A fitted model's guesses for possibly hypothetical materials

Within ML-DFT (r2SCAN), the TiAl3/Ge(110) contact is found to have an interface energy E_int of 1.01 J/m2.